Calculated results with some random noise added

| Formula | Space group | Case | Theory | Remark | Result |
|---|---|---|---|---|---|
| HfZrO4 | Pc | F_O-Si_Hf pair, an ordered alloy | approximate HSE06 | - | binding energy in the neutral charge state 0.72 eV |
| monoclinic HfO2 | P21/c | nearest-neighbour pair of the Nb_Hf substitutional defect and a single La atom replacing Hf | approximate HSE06 | the host may rearrange around La_Hf(+1) | binding energy of the complex formed via La_Hf(+1) + Nb_Hf(+1) → La_Hf–Nb_Hf(+2) 0 eV |